Values estimated by a neural network for possibly hypothetical materials (not first-principles results)

With ML-DFT-r2SCAN, we obtain for orthorhombic K$_2$CdSiTe$_2$Se$_2$ (Fmm2, #42) an estimated bandgap energy of 1.89 eV. Calculations on FeRh3Ga (Amm2) with ML-DFT-r2SCAN yield an estimated bandgap energy of 0.00 eV. Calculations on a neutral V$_{Sc}$ center in orthorhombic Sc$_2$In$_3$Al (Cmmm, #65) (Sc-rich) with ML-DFT-r2SCAN yield a formation energy of 1.64 eV. With ML-r²SCAN+rVV10, we obtain for the Ti(0001)–single-layer HfS$_2$ interface an unrelaxed work of separation W$_{sep}$ of 3.16 J/m². With ML-r²SCAN+rVV10 with HSE06 band edges, we obtain for a Cr$_{Ga}$ center in monoclinic Sr$_2$GaGeP (P2$_1$/m, #11) (in the growth that favours it most) (remark: further charges may be stable) a formation energy ΔE$_f$ with the Fermi level at the center of the bandgap of 1.38 eV. With ML-r²SCAN with hybrid band edges, we obtain for an Al$_{0.5}$Be$_{0.5}$O$_{1.07}$N$_{0.12}$ gate dielectric on InGaAs$_2$ (remark: a learned potential made the glass; this method failed a lab check) an electron barrier height of 3.37 eV. Calculations on orthorhombic Sr$_3$Ni$_2$La$_7$ (Cmmm, #65) with ML-DFT-r2SCAN yield a bare plasma frequency ω$_{pl}$ of 1.96 eV. With ML-DFT-r2SCAN, we obtain for tetragonal Al$_4$SiO$_8$ (I4mm, #107) a high-frequency dielectric constant ε$_∞$ of 2.89.